Estimates for ideal, clean interfaces

formula  theory  remark  ideal work of separation [J m⁻²]
Fm-3m NiSi2(110) on Fm-3m K2Se(110)  estimated r2SCAN+rVV10  this method failed a lab check: work of separation  0.66
InBr (010) (Cmcm)/BiF3 (010) (Pnma) junction  estimated r2SCAN+rVV10  -  0.28
W (100) (Pm-3n)/Ag2SiO3 (001) (P212121) junction  estimated r2SCAN+rVV10  this method failed a lab check: work of separation  3.2
Cs2TeBr6 (111) (Fm-3m)/SnS (100) (Pnma) junction  estimated r2SCAN+rVV10  -  0.25